## cubic SrTiO$_3$(100)/cubic ZnS(111)B, coincidence cell 3
ML-r2SCAN+rVV10 with HSE06 band edges results
E$_v$(SrTiO$_3$) - E$_v$(ZnS): -0.61 eV